| Crystal | Space group | Case | Theory | Remark | Result |
|---|---|---|---|---|---|
| Ca3Nb4O12 | Im-3 | neutral O vacancy, O-rich | ML-r2SCAN meta-GGA | - | ΔEf 6.37 eV |
| Ag7Ba2InO7 | C2/c, no. 15 | - | ML-r2SCAN meta-GGA | - | CBM effective mass 0.78 m_e |
| Ge2N2O | C2/m, no. 12 | V_{N} migration, ion charge: 3, path: the easiest | ML-r²SCAN on a learned potential's paths | - | E_mig 1.78 eV |
| La3Ti5GeO14 | Cmce | temperature: 300 | ML-r2SCAN meta-GGA | - | average LTC at room temperature excluding isotope scattering, from r2SCAN Boltzmann transport calculations 2.84 W/m-K |
| AlBiGa2S6 | C2/c, no. 15 | evaluated at temperature T = 300 K | ML-r²SCAN+rVV10 | - | κL (isotopically pure) 1.26 W/m-K |
| AlLa2O12SbTa2 | C2/c, no. 15 | - | ML-HSEsol | - | ε∞ 3.85 |
| Si33Ta67 amorphous alloy | - | - | ML-r2SCAN meta-GGA | a learned potential made the glass | gravimetric density 13.16 g/cc |
| Na4O4V | P-1, no. 2 | - | ML-r²SCAN+U | - | CBM effective mass 5.9 m_e |
| MnN3Zr2 | Cm, no. 8 | - | ML-r2SCAN meta-GGA | - | ΔEf -1.45 eV per atom |
| SrCa2Ag3Sb3 | P63/mmc | (21-30) surface | ML-r²SCAN+rVV10 | - | ionization potential 3.73 eV |
| amorphous Co56Hf44 oxide | - | - | ML-r²SCAN+rVV10 | a learned potential made the glass | formation energy per atom -2.77 eV per atom |
| monolayer GaTe on Fe(100) | - | - | ML-r²SCAN+rVV10 | - | unrelaxed work of separation W_sep 1.55 J/m^2 |
| a-Nb0.57Hf0.43O2.285 | - | - | ML-r²SCAN+rVV10 | a learned potential made the glass | Young's modulus (Y) 95 GPa |
| Ta2AlC on CdTe (110) | - | - | ML-r²SCAN with HSE06 band edges | this method failed a lab check | electron Schottky barrier -0.16 eV |
| TaN-terminated Ta2N (10−11)/Al3Sc (111) interface | - | - | ML-r²SCAN+rVV10 | this method failed a lab check | reversible work per unit area to separate the interface into two free surfaces 2.53 J/m^2 |
| amorphous Fe54Co25B21 | - | - | ML-r2SCAN meta-GGA | a learned potential made the glass; the modulus is about 15% above a fully relaxed glass's | Young's modulus (Y) 179 GPa |
| Al (110)–ML α-In2Se3 (tetrahedral In down) interface | - | - | ML-r²SCAN+rVV10 with HSE06 band edges | this method failed a lab check | electron Schottky barrier 0.15 eV |
| monoclinic MgMoO4 (110)/tetragonal AgTaF6 (001) interface | - | - | ML-r²SCAN+rVV10 with HSE06 band edges | - | valence-band offset (MgMoO4 minus AgTaF6) 0.19 eV |
| Cd0.625Zn0.375Se/Cd0.3125Hg0.6875Se heterojunction (substrate: CdS0.125Se0.875(001)) | - | - | ML-HSE06+SOC | this method failed a lab check | conduction-band offset (Hg0.6875Cd0.3125Se minus Zn0.375Cd0.625Se) -0.98 eV |
| Mg2S4Y | Cmmm, no. 65 | (021) facet | ML-r2SCAN meta-GGA | - | workfunction 5.71 eV |
| BaGa2GeTe5 | P21, no. 4 | - | ML-r²SCAN+rVV10 | - | hole effective mass mh* 0.79 m_e |
| cubic MgAl2O4 (111)/hexagonal BN (0001) interface | - | - | ML-r²SCAN+rVV10 with HSE06 band edges | - | valence-band offset (MgAl2O4 minus BN) 1.04 eV |
| CuZn3Ge4N8 | Cm | - | ML-r2SCAN meta-GGA | - | G 89 GPa |
| La0.5Bi0.5Sc0.5In0.5O3/KNbO3 on SrTiO3(001) | - | - | an ML model of a dielectric-dependent hybrid+SOC | this method failed a lab check | valence-band offset (La0.5Bi0.5Sc0.5In0.5O3 minus KNbO3) 0.97 eV |